{"formula": "BrCl2KZn", "sg": "P21/m", "xc": "ML-r2SCAN + spin-orbit coupling", "valence-band spin-splitting strength αv [eV Å]": 0.0000}
{"formula": "CsPS6Zr", "sg": "P21/c", "xc": "ML-r2SCAN + spin-orbit coupling", "valence-band spin-splitting strength αv [eV Å]": 0.0000}
{"formula": "Bi2CuInO6", "sg": "P1", "xc": "ML-r2SCAN + spin-orbit coupling", "valence-band spin-splitting strength αv [eV Å]": 0.1909}
{"formula": "NaMgSb (sodium magnesium antimonide)", "sg": "P4/nmm", "xc": "ML-r2SCAN + spin-orbit coupling", "valence-band spin-splitting strength αv [eV Å]": 0.0000}
{"formula": "C11H11TcN4O", "sg": "P-1", "xc": "ML-r2SCAN + spin-orbit coupling", "valence-band spin-splitting strength αv [eV Å]": 0.0000}
{"formula": "InHfSbS5", "sg": "Pnma", "xc": "ML-r2SCAN + spin-orbit coupling", "valence-band spin-splitting strength αv [eV Å]": 0.0000}
{"formula": "C18H20N2O14S2", "sg": "P-1", "xc": "ML-r2SCAN + spin-orbit coupling", "valence-band spin-splitting strength αv [eV Å]": 0.0000}
{"formula": "NaZnSb", "sg": "Pnma", "xc": "ML-r2SCAN + spin-orbit coupling", "valence-band spin-splitting strength αv [eV Å]": 0.0000}
{"formula": "Cl4I2K2Pt", "sg": "I4/mmm", "xc": "ML-r2SCAN + spin-orbit coupling", "valence-band spin-splitting strength αv [eV Å]": 0.0000}
{"formula": "ClH14IO4Te14", "sg": "P-1", "xc": "ML-r2SCAN + spin-orbit coupling", "valence-band spin-splitting strength αv [eV Å]": 0.0000}
{"formula": "tellurium trioxide (TeO3)", "sg": "Pbcm", "xc": "ML-r2SCAN + spin-orbit coupling", "valence-band spin-splitting strength αv [eV Å]": 0.0000}
{"formula": "CsKCdCl4 (cesium potassium cadmium chloride)", "sg": "P-1", "xc": "ML-r2SCAN + spin-orbit coupling", "valence-band spin-splitting strength αv [eV Å]": 0.0000}
{"formula": "CrH4O", "sg": "P212121", "xc": "ML-r2SCAN + spin-orbit coupling", "valence-band spin-splitting strength αv [eV Å]": 0.0706}
{"formula": "Rb12Gd3ScF24", "sg": "P21/c", "xc": "ML-r2SCAN + spin-orbit coupling", "valence-band spin-splitting strength αv [eV Å]": 0.0000}
{"formula": "C12H16K2N12O16Zn", "sg": "C2/m", "xc": "ML-r2SCAN + spin-orbit coupling", "valence-band spin-splitting strength αv [eV Å]": 0.0000}
{"formula": "C20H22ZnN8O6", "sg": "P-1", "xc": "ML-r2SCAN + spin-orbit coupling", "valence-band spin-splitting strength αv [eV Å]": 0.0000}
{"formula": "Lu2O5Sr3Te", "sg": "P4/mmm", "xc": "ML-r2SCAN + spin-orbit coupling", "valence-band spin-splitting strength αv [eV Å]": 0.0000}
{"formula": "GaS2", "sg": "C2/m", "xc": "ML-r2SCAN + spin-orbit coupling", "valence-band spin-splitting strength αv [eV Å]": 0.0000}
{"formula": "BrO4ReSr", "sg": "Cm", "xc": "ML-r2SCAN + spin-orbit coupling", "valence-band spin-splitting strength αv [eV Å]": 0.0772}
{"formula": "As4Ge3K6Se11Zn8", "sg": "P-1", "xc": "ML-r2SCAN + spin-orbit coupling", "valence-band spin-splitting strength αv [eV Å]": 0.0000}
{"formula": "C18H16S2", "sg": "P-1", "xc": "ML-r2SCAN + spin-orbit coupling", "valence-band spin-splitting strength αv [eV Å]": 0.0000}
{"formula": "ScNb3(SbO4)6", "sg": "R3", "xc": "ML-r2SCAN + spin-orbit coupling", "valence-band spin-splitting strength αv [eV Å]": 0.0640}
{"formula": "Ba2IO4P", "sg": "P21/c", "xc": "ML-r2SCAN + spin-orbit coupling", "valence-band spin-splitting strength αv [eV Å]": 0.0000}
{"formula": "H16MgN2O12S14", "sg": "P-1", "xc": "ML-r2SCAN + spin-orbit coupling", "valence-band spin-splitting strength αv [eV Å]": 0.0000}
{"formula": "AgAsSe4", "sg": "P-1", "xc": "ML-r2SCAN + spin-orbit coupling", "valence-band spin-splitting strength αv [eV Å]": 0.0000}
{"formula": "C4H4N4Cl2", "sg": "P21/c", "xc": "ML-r2SCAN + spin-orbit coupling", "valence-band spin-splitting strength αv [eV Å]": 0.0000}
{"formula": "Pd2Nb2O7 (palladium niobium oxide)", "sg": "C2/c", "xc": "ML-r2SCAN + spin-orbit coupling", "valence-band spin-splitting strength αv [eV Å]": 0.0000}
{"formula": "LiZnI3", "sg": "Cmc21", "xc": "ML-r2SCAN + spin-orbit coupling", "valence-band spin-splitting strength αv [eV Å]": 0.0937}
{"formula": "AsK3O4", "sg": "Pnma", "xc": "ML-r2SCAN + spin-orbit coupling", "valence-band spin-splitting strength αv [eV Å]": 0.0000}
{"formula": "BaP2S5Zn", "sg": "P21/c", "xc": "ML-r2SCAN + spin-orbit coupling", "valence-band spin-splitting strength αv [eV Å]": 0.0000}
{"formula": "Rb4La3YS8 (rubidium lanthanum yttrium sulfide)", "sg": "R-3m", "xc": "ML-r2SCAN + spin-orbit coupling", "valence-band spin-splitting strength αv [eV Å]": 0.0000}
{"formula": "Cs2NaAcH6 (cesium sodium actinium hydride)", "sg": "Fm-3m", "xc": "ML-r2SCAN + spin-orbit coupling", "valence-band spin-splitting strength αv [eV Å]": 0.0000}